| Formula | Space group | System | Functional | Remark | Result |
|---|---|---|---|---|---|
| C9H8BrIOSe | P21 | - | ML-DFT (r2SCAN) | - | r2SCAN band gap without spin-orbit coupling 2.8 eV |
| Sr3PtV2O9 | C2 | - | ML-r2SCAN+U and HSE06 | - | largest piezoelectric shear constant d 23 pC/N |
| HfSc3Al8Ni4 | P4/m | - | ML-DFT (r2SCAN) | - | max. atomic moment 0.19 μ_B |
| Cs2PtBr3Cl | Amm2 | - | ML-r2SCAN+rVV10 shifted to the HSE06 gap | - | double refraction for 589 nm light 0.18 |
| V2Ga21Rh9W | Fmm2 | - | ML-DFT (r2SCAN) | - | vibrational Helmholtz free energy at 600 K -155 meV per atom |
| interface of In0.4375Ga0.5625As0.0625P0.9375 with AlAsP (P content 37.5%) on a (110) Al0.8125Ga0.1875P substrate | - | - | ML-HSE06 with spin–orbit coupling | - | estimated energy gap of AlAs0.625P0.375 1.7 eV |
| MgAl2Se4 | R-3m | H_i, under the most favorable growth conditions for the defect | ML-r2SCAN+rVV10 with HSE06 band edges | further charges may be stable | defect formation energy of the -1 charge state for EF at the valence band edge 2.4 eV |
| Ba6Ge2AsF | P21/c | - | ML-r2SCAN+rVV10 shifted to the HSE06 gap | - | α at 589 nm (direct transitions only) 40 per μm |